{"compound": "melt-quenched amorphous SnSiOx (Sn:Si = 95:5)", "method": "ML-r2SCAN+rVV10", "remark": "a learned potential made the glass", "mass density [g/cc]": 6.4}
{"compound": "BiNNiO", "space_group": "P4/nmm", "method": "ML-r²SCAN", "enthalpy of formation [eV atom⁻¹]": -0.3}
{"compound": "CeO₁₉Sc₂Tl₈V₄", "space_group": "Pnma", "method": "ML-HSE", "estimated electronic band gap [eV]": 2.5}
{"compound": "Ni12As9OsSe17", "space_group": "Pa-3", "system": "(100) surface", "method": "ML-r²SCAN", "vacuum work function [eV]": 5.0}